Estimates for ideal, clean interfaces

formula & method & remark & work of separation [J/m²] \\
\hline
orthorhombic CaBr$_{2}$(010) covered by fcc Co(100) & ML-r²SCAN+rVV10 & this method failed a lab check: work of separation & 0.6 \\
rhombohedral Sb$_{2}$Te$_{3}$(0001) covered by orthorhombic TiGe$_{2}$(001) & ML-r²SCAN+rVV10 & this method failed a lab check: work of separation & 0.7 \\
P63/mmc Nb2GaC(0001) on P42/n Zr3Si(110) & ML-r²SCAN+rVV10 & - & 4.2 \\
rhombohedral RbSmO$_{2}$(10-11) covered by cubic YZn(100) & ML-r²SCAN+rVV10 & this method failed a lab check: work of separation & 1 \\
P21/c LaTaO4(001) on F-43m GaSb(110) & ML-r²SCAN+rVV10 & - & 0.4 \\
cubic RhSi(100) covered by cubic ZrMo$_{2}$(100) & ML-r²SCAN+rVV10 & - & 3.9 \\
NiAl(110)/MgTiO$_{3}$(0001) interface & ML-r²SCAN+rVV10 & this method failed a lab check: a work of adhesion's change between two substrates & 0.7 \\
Pm-3m Ca3PN(100) on P42/mnm SnO2(100) & ML-r²SCAN+rVV10 & - & 1.7 \\
P-4m2 CdZnTe2(001) [zincblende (100)] on P-3m1 SnS2(0001) & ML-r²SCAN+rVV10 & - & 0.2 \\
rhombohedral NiS(10-11) covered by tetragonal YSi$_{2}$(103) & ML-r²SCAN+rVV10 & - & 1.8 \\
rhombohedral IrF$_{3}$(10-14) covered by tetragonal Nb$_{5}$Si$_{3}$(110) & ML-r²SCAN+rVV10 & this method failed a lab check: work of separation & 4 \\
monoclinic Ba$_{2}$ZnO$_{3}$(001) covered by cubic LaPd$_{3}$(100) & ML-r²SCAN+rVV10 & this method failed a lab check: work of separation & 1.1 \\
P63/mmc RhTe(10-10) on Fm-3m NaBr(100) & ML-r²SCAN+rVV10 & this method failed a lab check: work of separation & 0.2 \\
hexagonal PdTe(10-10) covered by orthorhombic Zr$_{3}$AlN(001) & ML-r²SCAN+rVV10 & - & 2.5 \\
P6/mmm LaCu2(0001) on R-3m Sb(0001) & ML-r²SCAN+rVV10 & - & 1.6 \\
γ′-Cu$_{3}$Al(001) covered by cubic TiC(100) & ML-r²SCAN+rVV10 & - & 2.1 \\